Surrogate-model predictions

Q: What does ML-estimated HSE06 give for a substitutional Mg atom complexed with a substitutional Pt atom in cubic C (carbon) (Fd-3m) (remark: shallow levels aren't counted)?
A: The transition level above valence band (+2/+1) is 0.42 eV.

Q: What does ML-HSE06 give for interstitial Cr complexed with interstitial Cu in alpha-quartz silica?
A: The binding energy (positive if they attract) (Cr_i(+2) + Cu_i(+2) → Cr_i–Cu_i(+4)) is -2.42 eV.

Task: estimate the surrogate HSE06 result for Al at the C position complexed with Cl at the C position in 4H-silicon carbide (remark: shallow levels aren't counted).
Answer: transition level above valence band (0/-1) 2.9 eV

Q: What does ML-estimated HSE06 give for K at the Hf position complexed with La at the Hf position in orthorhombic HfO₂ (hafnia) (Pca2₁) (remark: shallow levels aren't counted)?
A: The transition level above valence band (-1/-2) is 1.16 eV.

Q: What does ML-HSE06 give for P on Cu's site next to a vacancy of O in Cu2O (Pn-3m) (remark: shallow levels aren't counted)?
A: The transition level below conduction band (+1/0) is 0.87 eV.

Q: What does estimated HSE06 give for B at the Ga position complexed with a Ga vacancy defect in zinc-blende gallium antimonide (F-43m)?
A: The binding energy (positive if they attract) (between neutral defects) is 0.08 eV.

Q: What does surrogate HSE06 give for Al at the Mo position complexed with F at the S position in 2H-molybdenum disulphide (P6₃/mmc) (remark: shallow levels aren't counted)?
A: The transition level above valence band (-1/-2) is 0.68 eV.

Q: What does ML-predicted HSE06 give for diffusion of interstitial Bi in zinc-blende boron arsenide (F-43m) (-1 charge state)?
A: The migration barrier is 1.71 eV.

Q: What does ML-HSE06 give for Li at the Ga position complexed with interstitial K in α-gallium nitride?
A: The binding energy (positive if they attract) (between neutral defects) is 3.82 eV.

Task: estimate the surrogate HSE06 result for Na on Zn's site next to interstitial C in ZnTe (F-43m).
Answer: binding energy (positive if they attract) (Na_Zn(-1) + C_i(+1) → Na_Zn–C_i(0)) 0.78 eV

Task: estimate the ML-HSE06 result for a substitutional F atom complexed with interstitial N in c-silicon.
Answer: binding energy (positive if they attract) (F_Si(+1) + N_i(0) → F_Si–N_i(+1)) 2.89 eV

Task: estimate the surrogate HSE06 result for Bi on Ge's site next to interstitial K in diamond-cubic Ge (Fd-3m) (remark: shallow levels aren't counted).
Answer: transition level above valence band (+2/0) 0.62 eV

Q: What does ML-estimated HSE06 give for As at the N position complexed with Cu at the B position in hexagonal boron nitride?
A: The binding energy (positive if they attract) (Fermi level at mid-gap) is 2.15 eV.

Q: What does surrogate HSE06 give for Ca at the Zr position complexed with Mg at the Hf position in monoclinic ordered Hf₀.₅Zr₀.₅O₂ (Pc) (an ordered alloy)?
A: The binding energy (positive if they attract) (Ca_Zr(0) + Mg_Hf(-2) → Ca_Zr–Mg_Hf(-2)) is 0.82 eV.

Task: estimate the estimated HSE06 result for B at the Al position complexed with Sn at the Al position in θ-aluminum oxide.
Answer: binding energy (positive if they attract) (Fermi level at mid-gap) 0.2 eV

Task: estimate the surrogate HSE06 result for diffusion of interstitial S in zinc-blende gallium phosphide (F-43m) (neutral).
Answer: migration barrier 1.16 eV

Q: What does surrogate HSE06 give for Y at the Ga position complexed with a native Ga interstitial in β-gallium(III) oxide?
A: The binding energy (positive if they attract) (Fermi level at the conduction band's bottom) is 0.23 eV.

Q: What does estimated HSE06 give for diffusion of interstitial Sr in bixbyite indium(III) oxide (Ia-3) (+2 charge state)?
A: The migration barrier is 1.72 eV.

Q: What does ML-predicted HSE06 give for As at the Si position complexed with In at the Si position in β-silicon nitride (remark: shallow levels aren't counted)?
A: The transition level above valence band (+1/0) is 0.02 eV.

Q: What does surrogate HSE06 give for Hf at the Zn position complexed with interstitial Fe in zinc-blende ZnS (remark: shallow levels aren't counted)?
A: The transition level above valence band (+3/+2) is 1.11 eV.

Task: estimate the estimated HSE06 result for a vacancy of O next to interstitial Mn in ceria (CeO2) (Fm-3m).
Answer: binding energy (positive if they attract) (v_O(+2) + Mn_i(+4) → v_O–Mn_i(+6)) -0.66 eV

Q: What does ML-predicted HSE06 give for Cl at the O position complexed with Te at the O position in cubic scandia (Ia-3)?
A: The binding energy (positive if they attract) (Fermi level at the conduction band's bottom) is 0.64 eV.

Q: What does ML-HSE06 give for interstitial Cr complexed with interstitial vanadium in 2H-tungsten disulfide?
A: The binding energy (positive if they attract) (Cr_i(0) + vanadium_i(0) → Cr_i–vanadium_i(0)) is 1.11 eV.

Task: estimate the ML-predicted HSE06 result for Cr migration by the interstitial mechanism in GeO2 (P42/mnm) (rutile, charge +1).
Answer: migration barrier 0.46 eV

Task: estimate the surrogate HSE06 result for C at the Sr position complexed with La at the Sr position in tetragonal STO.
Answer: binding energy (positive if they attract) (C_Sr(-2) + La_Sr(+1) → C_Sr–La_Sr(-1)) 0.19 eV

Q: What does ML-predicted HSE06 give for F at the O position complexed with interstitial Na in A-type lanthana?
A: The binding energy (positive if they attract) (F_O(-1) + Na_i(+1) → F_O–Na_i(0)) is 0.43 eV.

Task: estimate the ML-estimated HSE06 result for La at the Ga position complexed with Sc at the Ga position in zinc-blende gallium arsenide.
Answer: binding energy (positive if they attract) (La_Ga(0) + Sc_Ga(0) → La_Ga–Sc_Ga(0)) 0.01 eV

Q: What does ML-HSE06 give for F at the O position complexed with La at the Ti position in rutile titanium dioxide?
A: The binding energy (positive if they attract) (between neutral defects) is 2.8 eV.

Task: estimate the ML-predicted HSE06 result for Al at the In position complexed with P at the Ga position in monoclinic InGaZnO₄ (IGZO) (P2/m) (an ordered alloy).
Answer: binding energy (positive if they attract) (Al_In(0) + P_Ga(+2) → Al_In–P_Ga(+2)) 0.1 eV

Q: What does ML-HSE06 give for In at the Sn position complexed with P at the Sn position in rutile tin dioxide (P4₂/mnm)?
A: The binding energy (positive if they attract) (In_Sn(0) + P_Sn(+1) → In_Sn–P_Sn(+1)) is 0.63 eV.

Task: estimate the ML-predicted HSE06 result for Si at the Zr position complexed with interstitial Be in monoclinic zirconium dioxide (P2₁/c) (remark: shallow levels aren't counted).
Answer: transition level above valence band (0/-1) 4.98 eV

Task: estimate the estimated HSE06 result for Cd on Zn's site next to interstitial N in wurtzite ZnO (P63mc) (remark: shallow levels aren't counted).
Answer: transition level above valence band (+1/0) 1.12 eV